Estimates, from a fitted model

Columns: ML-estimated highest phonon frequency [THz]; ML-estimated modulus of elasticity [gigapascals]; ML-estimated isotropic shear modulus [GPa]
Ba0.98Sr0.02MgSi2O6: 33, 122, 50